Neural-network predictions

[ML-r2SCAN+rVV10] PbSn2Br6 (space group R-3m, no. 166), temperature: 300 K: isotopically pure κph = 0.58 W m-1 K-1
[ML-r2SCAN+rVV10] Sr5SiSb2 (space group Pnma, no. 62), temperature: 300 K: isotopically pure κph = 1.14 W m-1 K-1